We used a machine-learned model to estimate what the named method would give for every value below; these are not calculations or measurements. Some random noise has been added.

Next is PtCoO₂(112̄0) (delafossite structure) coated with thallium(0001), with 13.9 hydrogen atoms per square nanometre at the boundary (remark: not checked against measurements), where ML-predicted r²SCAN puts the relaxed work of separation (impurity left on the energetically preferred surface) at 0.7 J/m².
Based on ML-predicted HSE06, the pair binding energy (neutral defects, energy released on pairing) for a sodium substitutional on hafnium paired with a bismuth substitutional on hafnium (Na_Hf–Bi_Hf) in monoclinic HfO2 is estimated at about 3.9 eV.
The ML-predicted HSE06 value of the pairing energy (neutral defects, > 0 is attractive) for a Cr–Pt defect pair (Crᵢ–Ptᵢ) in diamond-cubic Ge (Fd3̄m) is 1.15 eV.
If ML-predicted r²SCAN is used for the tungsten digermanide/germanium(111) interface with the Na_i defect (remark: an idealized interface), the resulting dopant segregation energy (positive if the dopant prefers the semiconductor interior to every interface site) is -0.25 eV.
As for the vacancy-dopant cluster Be2V in diamond-cubic germanium with an interstitial cobalt atom attached, the sequential binding energy (energy with which the preformed neutral cluster holds one further neutral interstitial) with ML-predicted HSE06 comes out at 2.43 eV.
Within the ML-predicted HSE06 approximation, the vacancy-dopant cluster binding energy (amount by which the neutral cluster lies below all its isolated neutral parts) for a cluster of three Bi and one Te substituted next to a vacancy in α-germanium takes the value 7.4 eV.
What does ML-predicted r²SCAN give for the relaxed work of separation (impurity left on the energetically preferred surface) of an overlayer of tantalum(110) on hafnium oxide (001) (tetragonal zirconia structure) with magnesium at 0.90 monolayer coverage at the buried interface (remark: not checked against measurements)? 1.0 J/m².
With the ML-predicted HSE06 functional, the E_b for neutral defects (positive if bound) for Mg on Be's site next to interstitial W in wurtzite BeO (P63mc) works out to about 0.9 eV.
The binding energy (positive if they attract) (between neutral defects) obtained with ML-predicted HSE06 for Ru on Si's site next to Y on Si's site in diamond cubic Si (Fd-3m) is about 2.03 eV.
This section concerns Sb_Y–Ru_i in cubic yttrium oxide (Ia-3), whose pair binding energy (positive = bound) for neutral defects in ML-predicted HSE06 is 2.11 eV.
As for the defect in silicon-I made by adding a single boron interstitial to a dopant-vacancy complex of composition P4V, the interstitial binding energy (relative to the existing neutral cluster and a distant neutral interstitial, positive if bound) with ML-predicted HSE06 comes out at 3.4 eV.
